formula  space group  functional  remark  result
Se-As-Si glass (19 at.% As and 14 at.% Si, balance Se)  -  ML-r²SCAN+D3  a learned potential made the glass  ΔE$_{form}$ -0.17 eV/atom
ScIr on top of F-terminated diamond(110)  -  ML-r2SCAN meta-GGA  -  interface energy -4.47 J/m2
SiTaScON glass (20.1 at.% Si, 8.3 at.% Ta, 7.5 at.% Sc, 48.1 at.% O and 16 at.% N)  -  an ML model of a learned potential  -  density (d) 4.15 g/cm3
orthorhombic Zr$_{2}$Co$_{2}$Al  #71  ML-r2SCAN meta-GGA  -  compression modulus 142 GPa
Al4Si3O12  P21212  ML-HSE06 hybrid DFT  -  ε$_{∞}$ 2.67
strontium zirconium hafnium oxide glass (Sr$_{0.44}$Zr$_{0.31}$Hf$_{0.25}$O$_{1.56}$)  -  ML-r²SCAN with HSE06's shift  a learned potential made the glass; this method failed a lab check  predicted Tauc band gap 5.32 eV
Cu2MgSnS2Se2  Fmm2  ML-r²SCAN+rVV10  -  predicted energy gap 0.40 eV
SiAlON glass (32.2 at.% Si, 4 at.% Al, 51.1 at.% O and 12.8 at.% N)  -  ML-r2SCAN meta-GGA  a learned potential made the glass  ΔE$_{form}$ -2.48 eV/atom